ML-r2SCAN meta-GGA gives trigonal In₆La₂Sr in #164 an unscreened Drude plasma energy of 3.3 eV.